ML estimates for possibly hypothetical materials (not first-principles results).

formula & space group & functional & compression modulus [GPa] \\
\hline
IrPd$_{3}$Ru$_{3}$Rh$_{2}$ & P$\bar{3}$m1 & ML-DFT-r2SCAN & 268 \\